Rough figures, taken from calculations and perturbed at random.

The approximate DFT (r2SCAN) value of the energy of the highest-lying transition state in which the impurity atom moves for oxygen-vacancy-assisted migration of oxygen-site chlorine in rhombohedral lithium metatantalate (charge state +3) (remark: The guest and the vacancy have formal charges of one sign, so they may repel, and be kept together only by the definition) is about 0.37 eV.
Note that the approximate PBE0 (0/2−) transition level above the valence band for Be_{B}-Hᵢ in zinc blende boron nitride is 5.6 eV.
If approximate r2SCAN+rVV10 is used for Co(0001)/1L-antimonene, the resulting W_ad (unrelaxed) is 1.68 J m⁻².
[approximate hybrid DFT (HSE06)] The site energy when replacing nitrogen in the interior of GaN, with the main interface site taken as zero for Sb_N at the Al₀.₂₅Ga₀.₇₅N/GaN(0001) interface (2.85×10¹⁴ cm⁻²) is 0.04 eV.
Result for Si_{Ge}-Hᵢ in rutile germanium oxide, approximate hybrid DFT (HSE06) level, E_b (neutral defects, positive means attraction): about 0.17 eV.
Note that the approximate r2SCAN+rVV10 W_ad (unrelaxed) for NbSe₂/1L-SnS₂ is 0.43 J m⁻².
For the lowest energy found at a separation of 4.49 Å relative to the nearest-neighbor pair (charge state -2) of N_{O}-Y_{Hf} in monoclinic hafnium dioxide, approximate DFT (r2SCAN) yields 0.21 eV.
The approximate r2SCAN+rVV10 with HSE06 band edges data give the valence band offset (PdSe₂ relative to ZrSe₃) for ZrSe3 on PdSe2 (remark: this method failed a lab check: barrier for holes) as -0.48 eV.
Modelling a-Ti₀.₅₀Si₀.₅₀/Si (wide contact sample 8, dopant: S_Si, plane 4, site 6, NN: 4 Si) with approximate r2SCAN (VASP, relaxed), one finds that the E_seg relative to the bulk is -1.35 eV.
The approximate DFT (r2SCAN) value of the activation energy for diffusion for Cu migration by the vacancy mechanism in Rh (Fm-3m, fcc, on Rh's site, paired with a vacancy of Rh) is 3.5 eV.
As for As_N at the Al₀.₂₅Ga₀.₇₅N/GaN(0001) interface (2.85×10¹⁴ cm⁻²), the interfacial segregation energy relative to bulk GaN with approximate hybrid DFT (HSE06) comes out at -0.01 eV.
Based on approximate HSE06 + SOC, the conduction band offset (Si₀.₄₃₇₅Ge₀.₅₆₂₅ relative to Si₀.₂₈₁₂₅Ge₀.₇₁₈₇₅) for a Si₁₋ₓGeₓ (x = 0.71875)/Si₁₋ₓGeₓ (x = 0.5625) heterostructure (substrate: Si₀.₈₇₅Sn₀.₁₂₅(001)) is estimated at about 0.27 eV.
